{"formula": "Si0.28125Ge0.71875/Si0.4375Ge0.5625 on Si(110)", "xc": "ML-HSE06 with spin–orbit coupling", "remark": "this method failed a lab check", "electron barrier from the first layer into the second [eV]": 0.00}
{"formula": "InP/Al0.5625Ga0.4375As on GaAs(001)", "xc": "ML-HSE06 with spin–orbit coupling", "remark": "this method failed a lab check", "electron barrier from the first layer into the second [eV]": 0.53}
{"formula": "In₀.₅Ga₀.₅As/Hg₀.₂₅Zn₀.₇₅S₀.₅Se₀.₅ heterojunction, (001) orientation, at the in-plane lattice constant of GaAs", "xc": "ML-HSE06 with spin–orbit coupling", "remark": "this method failed a lab check", "electron barrier from the first layer into the second [eV]": 0.05}
{"formula": "Al₀.₅Ga₀.₅As₀.₆₂₅Sb₀.₃₇₅/Al₀.₈₁₂₅Ga₀.₁₈₇₅As heterojunction, (001) orientation, at the in-plane lattice constant of GaAs", "xc": "ML-HSE06 with spin–orbit coupling", "remark": "this method failed a lab check", "electron barrier from the first layer into the second [eV]": -0.13}
{"formula": "Hg0.125Cd0.875S/In0.125Ga0.875As0.8125P0.1875 on In0.25Ga0.75As(001)", "xc": "ML-HSE06 with spin–orbit coupling", "remark": "this method failed a lab check", "electron barrier from the first layer into the second [eV]": 0.49}
{"formula": "Si₀.₂₅Ge₀.₇₅/Si₀.₇₁₈₇₅Ge₀.₂₈₁₂₅ heterojunction, (110) orientation, at the in-plane lattice constant of Si₀.₂₅Ge₀.₇₅", "xc": "ML-HSE06 with spin–orbit coupling", "remark": "this method failed a lab check", "electron barrier from the first layer into the second [eV]": -0.29}
{"formula": "Al₀.₅Ga₀.₅N/Mg₀.₃₇₅Cd₀.₁₈₇₅Zn₀.₄₃₇₅O heterojunction, (0001) orientation, at the in-plane lattice constant of In₀.₁₂₅Ga₀.₈₇₅N", "xc": "ML-HSE06 with spin–orbit coupling", "remark": "this method failed a lab check", "electron barrier from the first layer into the second [eV]": -0.87}
{"formula": "Al0.3125Ga0.6875As0.375Sb0.625/AlSb on GaAs(110)", "xc": "ML-HSE06 with spin–orbit coupling", "remark": "this method failed a lab check", "electron barrier from the first layer into the second [eV]": -0.28}
{"formula": "In0.3125Ga0.6875As0.3125Sb0.6875/In0.0625Al0.9375Sb on InAs(110)", "xc": "ML-HSE06 with spin–orbit coupling", "remark": "this method failed a lab check", "electron barrier from the first layer into the second [eV]": 0.76}
{"formula": "In₀.₈₁₂₅Al₀.₁₈₇₅As₀.₈₇₅Sb₀.₁₂₅/In₀.₈₁₂₅Al₀.₁₈₇₅As₀.₈₁₂₅Sb₀.₁₈₇₅ heterojunction, (001) orientation, at the in-plane lattice constant of In₀.₈₇₅Al₀.₁₂₅As", "xc": "ML-HSE06 with spin–orbit coupling", "remark": "this method failed a lab check", "electron barrier from the first layer into the second [eV]": 0.03}
{"formula": "MgS₀.₃₁₂₅Se₀.₆₈₇₅/zinc telluride heterojunction, (110) orientation, at the in-plane lattice constant of InP", "xc": "ML-HSE06 with spin–orbit coupling", "remark": "this method failed a lab check", "electron barrier from the first layer into the second [eV]": 0.42}
{"formula": "In₀.₆₂₅Ga₀.₃₇₅As₀.₈₇₅P₀.₁₂₅/Al₀.₈₇₅Ga₀.₁₂₅P heterojunction, (001) orientation, at the in-plane lattice constant of GaAs", "xc": "ML-HSE06 with spin–orbit coupling", "remark": "this method failed a lab check", "electron barrier from the first layer into the second [eV]": 0.18}
{"formula": "Hg₀.₃₇₅Cd₀.₆₂₅S₀.₃₁₂₅Se₀.₆₈₇₅/cadmium telluride heterojunction, (110) orientation, at the in-plane lattice constant of AlAs₀.₀₆₂₅Sb₀.₉₃₇₅", "xc": "ML-HSE06 with spin–orbit coupling", "remark": "this method failed a lab check", "electron barrier from the first layer into the second [eV]": 1.25}
{"formula": "In₀.₄₃₇₅Ga₀.₅₆₂₅Sb/Al₀.₁₂₅Ga₀.₈₇₅As₀.₃₇₅Sb₀.₆₂₅ heterojunction, (001) orientation, at the in-plane lattice constant of AlSb", "xc": "ML-HSE06 with spin–orbit coupling", "remark": "this method failed a lab check", "electron barrier from the first layer into the second [eV]": -0.17}
{"formula": "In₀.₅₆₂₅Al₀.₁₂₅Ga₀.₃₁₂₅As/aluminum phosphide heterojunction, (001) orientation, at the in-plane lattice constant of InP", "xc": "ML-HSE06 with spin–orbit coupling", "remark": "this method failed a lab check", "electron barrier from the first layer into the second [eV]": 0.17}
{"formula": "Cd₀.₁₂₅Zn₀.₈₇₅O/In₀.₂₅Al₀.₇₅N heterojunction, (0001) orientation, at the in-plane lattice constant of GaN", "xc": "ML-HSE06 with spin–orbit coupling", "remark": "this method failed a lab check", "electron barrier from the first layer into the second [eV]": 0.78}